Approximate values: calculated results with some random noise added.

Using approximate r2SCAN+rVV10 with HSE06 band edges, we find that the valence band step from AlOCl to ZrS3 for 1L-AlOCl/1L-ZrS3 (remark: this method failed a lab check: barrier for holes) is about 2.6 eV.
Density functional theory with approximate r2SCAN+rVV10 with HSE06 band edges puts the valence band step from GaSe to MgPSe3 for 1L-GaSe/1L-MgPSe3 (remark: this method failed a lab check: barrier for holes) at about -0.5 eV.
When ZrSe3 on InSe (remark: this method failed a lab check: barrier for holes) is treated with approximate r2SCAN+rVV10 with HSE06 band edges, the valence band step from ZrSe3 to InSe is -0.51 eV.
In this work, the valence band step from SnS to PtTeS for 1L-SnS/1L-PtTeS (remark: unreliable, as it has next to no gap; this method failed a lab check: barrier for holes) at the approximate r2SCAN+rVV10 with HSE06 band edges level is about -0.3 eV.
For the valence band step from SnS2 to HfS2 for SnS2 on HfS2 (remark: this method failed a lab check: barrier for holes), the approximate r2SCAN+rVV10 with HSE06 band edges value is 0.6 eV.
The short answer is that the approximate r2SCAN+rVV10 with HSE06 band edges valence band step from AlOCl to Ca(OH)2 for 1L-AlOCl/1L-Ca(OH)2 (remark: this method failed a lab check: barrier for holes) is 3.20 eV.
